Surrogate-model predictions

Au(111)/fluorite-structured BaF2(110) by estimated r2SCAN+rVV10 (remark: this method failed a lab check: a work of adhesion's change between two substrates) => ideal work of separation 0.39 J/m²